Values estimated by a neural network (not simulated directly)

At the ML-r²SCAN level, AgPd12Y3 (P-3m1) shows a predicted band gap of 0.00 eV.

At the ML-r²SCAN+rVV10 level, Li-terminated LiAlO2(101) covered by Ag(001) (remark: this method failed a lab check) shows a work of separation of 0.55 J/m².

At the ML-r²SCAN+rVV10 level, KAlMo3O8 (R-3m) shows a predicted band gap of 1.61 eV.

At the ML-r²SCAN level, Ru alloyed with Pd (T = 550 K) shows a free energy of segregation to grain boundaries of -0.39 eV.